According to ML-r2SCAN+rVV10 with HSE06 band edges, a GST124(0001)/lanthanum oxyorthosilicate (100) heterostructure has a valence band lineup (film measured from the substrate) of 1.94 eV.
According to ML-r²SCAN, a Fe4Rh2SiAs(12-1) slab (P-1, no. 2) has a vacuum work function of 4.63 eV.